tetragonal Cu<sub>4</sub>FeLiNi<sub>2</sub>O<sub>8</sub> (P-4m2, #115) | ML-r2SCAN+U | spontaneous magnetization 0.003 T
orthorhombic Fe<sub>2</sub>S<sub>3</sub>Se (P2<sub>1</sub>2<sub>1</sub>2<sub>1</sub>, #19) | ML-DFT (r2SCAN) | spontaneous magnetization 0.004 T
tetragonal Al<sub>2</sub>Mn<sub>2</sub>Ru<sub>2</sub>Sb<sub>2</sub>Sr (P4mm, #99) | ML-DFT (r2SCAN) | spontaneous magnetization 0.004 T
tetragonal BaO<sub>8</sub>Ru<sub>4</sub> (I4/m, #87) | ML-DFT (r2SCAN) | spontaneous magnetization 0.003 T